{"compound": "ZnWN2", "space_group": "P21/m", "system": "(10-1) surface", "method": "ML-r2SCAN+rVV10", "workfunction [eV]": 4.29}
{"compound": "Cu₈Na₅B₈(001) surface", "space_group": "No. 139", "method": "ML-r2SCAN+rVV10", "workfunction [eV]": 2.82}
{"compound": "Ba4In3Ge", "space_group": "Pmm2", "system": "(110) surface", "method": "ML-r2SCAN", "workfunction [eV]": 2.53}
{"compound": "AlB₆(221) surface", "space_group": "No. 213", "method": "ML-r2SCAN", "workfunction [eV]": 4.58}